Machine-learning estimates, not calculations

| compound | functional | remark | work of separation (WoS) [J m⁻²] |
|---|---|---|---|
| bcc Na(110) on a rock-salt NaI(100) substrate | ML-estimated r²SCAN+rVV10 | this method failed a lab check: work of separation | 0.16 |
| orthorhombic Y$_{3}$Ge$_{5}$(010) on a tetragonal TiAl$_{3}$(001) substrate | ML-estimated r²SCAN+rVV10 | - | 2.54 |